{"compound": "ScCrTeO6", "space_group": "P321", "system": "Va_Te center", "method": "ML-hybrid DFT (HSE06)", "remark": "further charges may be stable", "E(0/1−) - E_VBM [eV]": 1.65}
{"compound": "In3P3PbSO13", "space_group": "Pnma", "system": "Rh_Pb center", "method": "ML-r²SCAN with HSE06 band edges", "remark": "further charges may be stable", "E(0/1−) - E_VBM [eV]": 3.27}
{"compound": "potassium cadmium antimonide (KCdSb)", "space_group": "P4/nmm", "system": "Li_Cd center", "method": "ML-hybrid DFT (HSE06)", "remark": "further charges may be stable", "E(0/1−) - E_VBM [eV]": 0.03}
{"compound": "lanthanum niobium oxide (LaNbO4)", "space_group": "I41/a", "system": "N_O center", "method": "ML-r²SCAN with HSE06 band edges", "remark": "further charges may be stable", "E(0/1−) - E_VBM [eV]": 2.03}
{"compound": "cesium copper tin fluoride (Cs2Cu3SnF12)", "space_group": "R-3m", "system": "Cu_i center", "method": "ML-r²SCAN with HSE06 band edges", "remark": "further charges may be stable", "E(0/1−) - E_VBM [eV]": 4.32}
{"compound": "Ag3NbSe2S2", "space_group": "Cmm2", "system": "P on S's site", "method": "ML-DD-RSH-CAM", "remark": "further charges may be stable", "E(0/1−) - E_VBM [eV]": 1.15}
{"compound": "ScSbTe3", "space_group": "Pnma", "system": "Mo_Sc center", "method": "ML-hybrid DFT (HSE06)", "remark": "further charges may be stable", "E(0/1−) - E_VBM [eV]": 0.86}
{"compound": "strontium zinc nitride (Sr2ZnN2)", "space_group": "I4/mmm", "system": "Li_Zn center", "method": "ML-r²SCAN with HSE06 band edges", "remark": "further charges may be stable", "E(0/1−) - E_VBM [eV]": 0.26}
{"compound": "Ge(SeO3)2", "space_group": "P21/c", "system": "C_O center", "method": "ML-hybrid DFT (HSE06)", "remark": "further charges may be stable", "E(0/1−) - E_VBM [eV]": 3.89}
{"compound": "indium arsenide (InAs)", "space_group": "F-43m", "system": "Va_As center", "method": "ML-DD-RSH-CAM", "remark": "further charges may be stable", "E(0/1−) - E_VBM [eV]": 0.68}
{"compound": "Al3IrO6", "space_group": "R-3", "system": "interstitial Al", "method": "ML-r²SCAN with HSE06 band edges", "remark": "further charges may be stable", "E(0/1−) - E_VBM [eV]": 2.98}
{"compound": "cadmium beryllium sulfide (Cd3BeS4)", "space_group": "P-43m", "system": "S_Be center", "method": "ML-DD-RSH-CAM", "remark": "further charges may be stable", "E(0/1−) - E_VBM [eV]": 2.27}
{"compound": "Cu2Al2Se3Te", "space_group": "C2", "system": "Va_Cu center", "method": "ML-r²SCAN with HSE06 band edges", "remark": "further charges may be stable", "E(0/1−) - E_VBM [eV]": 0.07}
{"compound": "SbBSeS3", "space_group": "P-1", "system": "B vacancy", "method": "ML-r²SCAN+rVV10 with HSE06 band edges", "remark": "further charges may be stable", "E(0/1−) - E_VBM [eV]": 0.87}
{"compound": "indium gallium aluminum antimonide (InGaAlSb3)", "space_group": "Imm2", "system": "Mg_Al center", "method": "ML-hybrid DFT (HSE06)", "remark": "further charges may be stable", "E(0/1−) - E_VBM [eV]": 0.02}
{"compound": "zinc beryllium telluride (Zn3BeTe4)", "space_group": "P-43m", "system": "N_Te center", "method": "ML-hybrid DFT (HSE06)", "remark": "further charges may be stable", "E(0/1−) - E_VBM [eV]": 0.10}